Machine-learning estimates, not calculations

estimated HSE06 run on ferroelectric orthorhombic hafnium oxide, Ba replacing Hf paired with vanadium in an interstitial position finished: binding energy (positive if they attract) (Ba_Hf(-2) + vanadium_i(-1) → Ba_Hf–vanadium_i(-3)) = 0.25 eV
estimated HSE06 run on Si2N2O in Cmc21, nearest-neighbor pair of a vacancy on the O site and O in place of one N atom finished: pair binding energy at total charge -3 = 0.51 eV
surrogate HSE06 run on β-Si3N4 in P63/m, Na occupying one Si site with the K interstitial as its nearest neighbour finished: pair binding energy at total charge +1 = 0.97 eV
ML-HSE06 run on β-Ga2O3, Se_O substitutional defect directly beside a single Ga vacancy finished: fixed-charge binding energy for Se_O(+2) + v_Ga(+1) → Se_O–v_Ga(+3) = 6.22 eV
ML-HSE06 run on 4H-SiC, nearest-neighbor pair of an O interstitial and I at a C site finished: complex binding energy with E_F at the valence band's top = -0.27 eV
ML-predicted HSE06 run on theta-Al2O3, one B atom in place of a host Al atom and one Zn atom in place of a host Al atom on neighbouring sites finished: pair binding energy (B_Al(0) + Zn_Al(0) → B_Al–Zn_Al(0)) = 0.48 eV
ML-HSE06 run on Si-I, As on Si's site next to Cl on Si's site finished: energy released by the reaction As_Si(+1) + Cl_Si(0) + e⁻ → As_Si–Cl_Si(0) = 1.52 eV
ML-HSE06 run on cubic Y2O3, substitutional sodium on the yttrium sublattice beside molybdenum in place of one yttrium atom finished: pair binding energy at total charge +2 = 1.1 eV
ML-predicted HSE06 run on alpha-quartz SiO2 in P3221, Cd on the Si sublattice and Re occupying one Si site on neighbouring sites finished: neutral-state association energy = 5.26 eV
ML-estimated HSE06 run on alpha-quartz GeO2 in P3121, Be substituting for Ge as a nearest neighbour of the Ba-on-Ge substitution finished: neutral complex dissociation energy = 3.12 eV
surrogate HSE06 run on monoclinic ZrO2, phosphorus at an oxygen site next to interstitial hydrogen finished: binding energy of the neutral pair = 3.65 eV
ML-predicted HSE06 run on B4 ZnO, As_O substitution paired with a nitrogen atom occupying an oxygen site finished: binding energy for all-neutral constituents = 1 eV
ML-predicted HSE06 run on HfSiO4 in I41/amd, beryllium in place of one hafnium atom paired with a Sc_Hf substitution finished: binding energy (positive if they attract) (Be_Hf(+1) + Sc_Hf(-1) → Be_Hf–Sc_Hf(0)) = 0.79 eV
estimated HSE06 run on zinc-blende GaAs, C on As's site next to interstitial H finished: binding energy for C_As(-1) + H_i(+1) → C_As–H_i(0) = 1.36 eV
estimated HSE06 run on wurtzite GaN, sodium atom occupying a gallium site beside indium replacing a gallium atom finished: pair binding energy for a Fermi level at mid-gap = -0.06 eV
estimated HSE06 run on zinc-blende SiGe in F-43m, Re_Si-Sc_Ge pair, an ordered alloy finished: binding energy for Re_Si(0) + Sc_Ge(-1) → Re_Si–Sc_Ge(-1) = 0.47 eV